Within ML-r2SCAN, quasi-harmonic to first order, Zr3Mn (Cmcm) is found to have a mean linear thermal expansion at 300 K by r2SCAN of 9.0 10⁻⁶/K.
Ti3In (Pm-3m) was studied in ML-DFT (r2SCAN), where its mean linear thermal expansion at 300 K equals 9.3 ppm/K.